Provenance: each value below was estimated by a machine-learned model emulating the named method, and none was calculated or measured. Some random noise has been added.

For the Ru_Ge–Liᵢ pair in α-germanium, we find the ML-estimated hybrid DFT (HSE06) complex binding energy (energy cost of separating the pair) for neutral defects to be 1.1 eV.
Result for the Au–Li complex (AuSi–LiSi) in Si-I, ML-estimated hybrid DFT (HSE06) level, binding energy (neutral defects, > 0 is attractive): about 1.7 eV.
System: the Pd_i–Zr_i pair in diamond cubic Si (Fd-3m); functional: ML-estimated hybrid DFT (HSE06); Eb (neutral defects, positive means attraction): 1.1 eV.
Within the ML-estimated hybrid DFT (HSE06) approximation, the binding energy (positive if they attract) (between neutral defects) for Sb on Ge's site next to interstitial Ru in diamond-cubic Ge (Fd-3m) takes the value 0.7 eV.
Evaluating the binding energy (positive if they attract) (between neutral defects) for the complex formed by a niobium interstitial and tantalum incorporated on the germanium sublattice ($\mathrm{Nb_{i}}$–$\mathrm{Ta_{Ge}}$) in zincblende Si$_{0.5}$Ge$_{0.5}$ (F$\bar{4}$3m, atomically ordered alloy) with ML-estimated hybrid DFT (HSE06) gives 0.98 eV.
Method: ML-estimated DFT (r2SCAN); property: segregation energy (minimum dopant energy over interface sites minus its energy within the semiconductor); structure: Be on the Ge sublattice at an interface site in the TiCu2Al (relaxed from COD 1541231)/Ge(111) stack (remark: an idealized interface); value: -1.2 eV.
Property: bulk-to-interface transfer energy (dopant energy at the best interface site minus that in the semiconductor); system: Ni at an interstitial site sitting between the Sn film and the Si(111) surface (remark: an idealized interface); ML-estimated DFT (r2SCAN) value: -1.0 eV.
According to ML-estimated DFT (r2SCAN), the segregation energy (best interface site versus semiconductor bulk, negative values favour pile-up) for Mo at an interstitial site at the plane of contact between YGe and Si(100) (remark: an idealized interface) equals -1.3 eV.
The ML-estimated hybrid DFT (HSE06) prediction for the E_bind for neutral pair from neutral constituents (positive if bound) of the Mo interstitial complexed with an O substitutional in diamond cubic silicon (Fd-3m) is 2.5 eV.
According to ML-estimated hybrid DFT (HSE06), the binding energy (positive if they attract) (between neutral defects) for Ru on Si's site next to interstitial C in diamond cubic Si (Fd-3m) equals about 1.53 eV.
